Compound, Space group, System, Method, Remark, Result
ordered Ge0.5Si0.5O2, P3_121, N_O, ML-r2SCAN with HSE06 band edges, further charges may be stable, transition level above valence band (+1/0) 1.39 eV
ClCoO4W, P-1, -, ML-HSE06 hybrid DFT, -, estimated band gap 3.09 eV
F2Fe2OS2Sr2, I4/mmm, -, ML-r2SCAN and HSE06, -, static dielectric constant 15.3
C5Cr2Mo2Th4, P4/mmm, -, ML-r2SCAN meta-GGA, -, plasma energy in r2SCAN 2.51 eV
La4Os2Si2CrO2Br, P4/nmm, -, ML-r2SCAN+rVV10, -, shear modulus 44.9 GPa
HfIr3(111)/Ag3AsS4(010) interface, -, -, ML-r2SCAN+rVV10 with HSE06 band edges, this method failed a lab check, electron barrier 0.61 eV
BaCu2S4Sn, P3_121, "Fe_Sn, in the growth that favours it most", ML-r2SCAN with HSE06 band edges, further charges may be stable, formation energy with Fermi level in mid gap 0.22 eV
Cs2I5PaS, I4mm, -, ML-r2SCAN and r2SCAN+rVV10, -, static dielectric constant 7.6